Surrogate-model predictions

* P6₃/mmc thallium (101̄1)/P3̄m1 lanthanum oxide (0001) interface: surrogate r2SCAN+rVV10 (remark: this method failed a lab check: work of separation) interface separation energy 0.46 J m⁻²
* I4/mmm Ba₂ZrO₄ (001)/Fm3̄m cadmium oxide (100) interface: surrogate r2SCAN+rVV10 interface separation energy 0.79 J m⁻²
* P2/c Lu₂WO₆ (001)/P4₃2₁2 zinc diphosphide (001) interface: surrogate r2SCAN+rVV10 interface separation energy 1.16 J m⁻²
* Pm3̄m TaIr₃ (111)/Pm3̄m HfIr₃ (111) interface: surrogate r2SCAN+rVV10 interface separation energy 6.52 J m⁻²
* R3̄c tellurium trioxide (011̄2)/P4₁2₁2 silica (001) interface: surrogate r2SCAN+rVV10 interface separation energy 3.32 J m⁻²
* Fm3̄m lutetium monosulfide (100)/R3̄c LaCuO₃ (112̄0) interface: surrogate r2SCAN+rVV10 interface separation energy 5.15 J m⁻²
* Cmcm Fe3Al2Si4(010) on I4/m Nb5Se4(100): surrogate r2SCAN+rVV10 interface separation energy 1.95 J m⁻²
* P6₃/mmc titanium (101̄0)/P4/nmm BaZrN₂ (001) interface: surrogate r2SCAN+rVV10 (remark: this method failed a lab check: work of separation) interface separation energy 1.89 J m⁻²
* Pm3̄m SrTl (110)/Fm3̄m rubidium sulfide (110) interface: surrogate r2SCAN+rVV10 (remark: this method failed a lab check: work of separation) interface separation energy 0.79 J m⁻²
* P6₃mc indium nitride (112̄0)/Pm3̄m lead titanate (110) interface: surrogate r2SCAN+rVV10 interface separation energy 1.4 J m⁻²
* Fm3̄m calcium fluoride (111)/Immm K₂PtS₂ (011) interface: surrogate r2SCAN+rVV10 interface separation energy 0.39 J m⁻²
* Pm3̄m CuAu₃ (100)/I4/mcm Cr₅B₃ (001) interface: surrogate r2SCAN+rVV10 interface separation energy 4.43 J m⁻²
* I4/m Zr5Te4(100) on Fd-3m Si(110): surrogate r2SCAN+rVV10 (remark: this method failed a lab check: work of separation) interface separation energy 1.5 J m⁻²
* copper (111) bonded to Ta-terminated tantalum diboride (0001): surrogate r2SCAN+rVV10 (remark: this method has passed no lab check, and failed one on pairs that react) work of interfacial separation per unit area 4.39 J m⁻²
* R32 Ni3Se2(01-12) on I-42d ZnSnAs2(110): surrogate r2SCAN+rVV10 (remark: this method failed a lab check: work of separation) interface separation energy 1.26 J m⁻²
* Pnma titanium monosilicide (110)/P6/mmm BaAg₅ (112̄1) interface: surrogate r2SCAN+rVV10 interface separation energy 1.83 J m⁻²
* Pm3̄n Mo₃Ge (100)/P2₁/m Ir₄Si₅ (001) interface: surrogate r2SCAN+rVV10 interface separation energy 3.98 J m⁻²
* Fd3̄m NdPt₂ (110)/P6₃/mcm Zr₅Si₃ (101̄0) interface: surrogate r2SCAN+rVV10 interface separation energy 4.12 J m⁻²
* P3̄c1 Mg₄Ta₂O₉ (0001)/R3̄c tellurium trioxide (101̄1) interface: surrogate r2SCAN+rVV10 interface separation energy 1.48 J m⁻²
* iron (110) bonded to B-terminated yttrium diboride (0001): surrogate r2SCAN+rVV10 (remark: this method has passed no lab check, and failed one on pairs that react) work of interfacial separation per unit area 5.71 J m⁻²
* Fe(110) on RhSi(110) (FeSi structure): surrogate r2SCAN+rVV10 (remark: this method has passed no lab check, and failed one on pairs that react) work of interfacial separation per unit area 3.65 J m⁻²
* Sc(0001) on TaN(10−10) (tungsten carbide structure): surrogate r2SCAN+rVV10 (remark: this method has passed no lab check, and failed one on pairs that react) work of interfacial separation per unit area 3.92 J m⁻²
* Pnma SrNbO₃ (010)/P6₃/mmc dysprosium (101̄0) interface: surrogate r2SCAN+rVV10 interface separation energy 2.7 J m⁻²
* Pm3̄m YMg (110)/Im3̄m niobium (110) interface: surrogate r2SCAN+rVV10 interface separation energy 2.75 J m⁻²
* Pmmn TaNi₃ (100)/Pm3̄m AuZn (111) interface: surrogate r2SCAN+rVV10 interface separation energy 3.21 J m⁻²
* Pbcn Mo2C(101) on Cmcm CaSO4(100): surrogate r2SCAN+rVV10 (remark: this method failed a lab check: work of separation) interface separation energy 0.93 J m⁻²
* Pnma iron monoboride (110)/I4/mmm Ba₃In₂O₆ (001) interface: surrogate r2SCAN+rVV10 (remark: this method failed a lab check: work of separation) interface separation energy 1.33 J m⁻²
* Pnnm tetraindium triselenide (010)/Fm3̄m hafnium oxide (111) interface: surrogate r2SCAN+rVV10 interface separation energy 0.24 J m⁻²
* Pbam Y4C5(100) on P63/mmc Ti2GaC(0001): surrogate r2SCAN+rVV10 interface separation energy 2.22 J m⁻²
* P6₃/mmc titanium (101̄0)/Pnma zirconium monogermanide (001) interface: surrogate r2SCAN+rVV10 interface separation energy 3.21 J m⁻²
* Ga(010) on Na2O(110) (antifluorite structure): surrogate r2SCAN+rVV10 (remark: this method failed a lab check: a work of adhesion's change between two substrates) work of interfacial separation per unit area 1.21 J m⁻²
* P6₃/m Nb₃S₄ (101̄0)/F4̄3m SiGe (110) interface: surrogate r2SCAN+rVV10 (remark: this method failed a lab check: work of separation) interface separation energy 1.71 J m⁻²